ML estimates for real and hypothetical materials:

compound & space group & system & functional & remark & result \\
\hline
hexagonal Pr(OH)$_{3}$ & - & - & ML-r2SCAN meta-GGA & without LO-TO splitting & highest phonon wavenumber at q = 0 (without LO–TO splitting) 3775 1/cm \\
Pu$_{4}$Zn$_{4}$Si$_{12}$S$_{9}$O$_{27}$ & C2/c & O vacancy (V$_{\mathrm{O}}$) & ML-r2SCAN with HSE06 band edges & further charges may be stable & (+/0) charge transition level above the VBM 1.3 eV \\
Hf2Mn4Al3Ga3Ni4 & P2 & - & ML-r2SCAN meta-GGA & - & estimated electronic band gap 0.0 eV \\
AgScSbO6 & C2/c & - & ML-r2SCAN meta-GGA & - & shear modulus of elasticity 49 GPa \\
SbTeSe glass (atomic ratio Sb:Te:Se = 30:45:25) & - & - & ML-r2SCAN+rVV10 & a learned potential made the glass & formation energy 0.0 eV per atom \\
NaNbO$_{3}$/KTa$_{0.5}$Nb$_{0.5}$O$_{3}$ heterojunction on a (001) K$_{0.5}$Ag$_{0.5}$TaO$_{3}$ substrate & - & - & an ML model of a dielectric-dependent hybrid + SOC & this method failed a lab check & barrier height for holes going from the first layer to the second layer 0.1 eV \\
CsSb3O6 & P-62m & (0001) surface & ML-r2SCAN+rVV10 & - & valence band maximum below the vacuum level 4.2 eV \\
Cd3ZnTe4 & P-43m & Al on Zn's site & ML-HSE06 hybrid DFT & further charges may be stable & (+/0) charge transition level above the VBM 1.7 eV \\
Mg$_{12}$ZnCd$_{2}$Te$_{11}$I$_{8}$ & P2$_{1}$/c & - & ML-r2SCAN+rVV10 & - & bulk modulus B 21 GPa \\
La$_{3}$Fe$_{5}$S$_{12}$ & Ia-3d & - & ML-HSE06 hybrid DFT & - & estimated electronic band gap 1.4 eV \\
Zn2NiBiO6 & Cmmm & - & ML-r2SCAN+U & - & ΔE$_{f}$ -1.2 eV per atom \\
a-La$_{0.8}$B$_{0.2}$O$_{1.5}$ deposited on GaN & - & - & ML-r2SCAN with hybrid band edges & a learned potential made the glass; this method failed a lab check & barrier height for electrons going from the semiconductor to the insulator 2.0 eV \\